These calculated values have been blurred a little, so none is exact.

Going by approximate DFT-r2SCAN, the segregation free energy at grain boundaries (ΔF_seg) for aluminum containing dissolved antimony at 400 kelvin should be about -0.63 eV.
At the approximate DFT-r2SCAN level, the segregation free energy at grain boundaries (ΔF_seg) for tungsten containing dissolved tellurium at 650 kelvin is about -2.0 eV.
This section concerns the vanadium impurity in HCP Co at T = 850 K, whose segregation free energy at grain boundaries (ΔF_seg) in approximate DFT-r2SCAN is -0.2 eV.
For the segregation free energy at grain boundaries (ΔF_seg) of Ag in Ti at 750 K, approximate DFT-r2SCAN yields about -0.28 eV.
Method: approximate DFT-r2SCAN; property: segregation free energy at grain boundaries (ΔF_seg); structure: aluminum containing dissolved zinc at 850 kelvin; value: about -0.06 eV.
The approximate DFT-r2SCAN number for the segregation free energy at grain boundaries (ΔF_seg) of silver containing dissolved potassium at 550 kelvin is -0.74 eV.
For In in Ti at 750 K, approximate DFT-r2SCAN gives the segregation free energy at grain boundaries (ΔF_seg) as about -0.50 eV.
The approximate DFT-r2SCAN value of the segregation free energy at grain boundaries (ΔF_seg) for molybdenum containing dissolved indium at 750 kelvin is about -0.85 eV.
Approximate DFT-r2SCAN predicts the segregation free energy at grain boundaries (ΔF_seg) for Mg in Rh at 600 K to be about -0.36 eV.
We report the approximate DFT-r2SCAN segregation free energy at grain boundaries (ΔF_seg) for copper containing dissolved oxygen at 600 kelvin as about -0.88 eV.
Entry for rhodium containing dissolved germanium at 850 kelvin: approximate DFT-r2SCAN segregation free energy at grain boundaries (ΔF_seg) = -0.62 eV.
Turning to aluminum containing dissolved chromium at 850 kelvin, the approximate DFT-r2SCAN segregation free energy at grain boundaries (ΔF_seg) amounts to about 0.0 eV.
We report the approximate DFT-r2SCAN segregation free energy at grain boundaries (ΔF_seg) for titanium containing dissolved gallium at 750 kelvin as about -0.53 eV.
Applied to Zr in Ir at 750 K, approximate DFT-r2SCAN gives the segregation free energy at grain boundaries (ΔF_seg) as -0.69 eV.
As for copper containing dissolved oxygen at 600 kelvin, the segregation free energy at grain boundaries (ΔF_seg) with approximate DFT-r2SCAN comes out at about -0.56 eV.
